Estimates, from a fitted model

ML-estimated bandgap [eV]:
ZnIn2Se1.8Te2.2: 1.6
Ba2Nd2MnMoO9: 1.7
HoPrO3: 5.3
Hg3AsO4H: 2.7
P4bm Sr2Zr(SiO4)2: 6.1
PbGaAlSe4: 2.1
Lu4HoK2Te6Br5: 2.0
Rb6Be3Ge9PbSe25: 2.1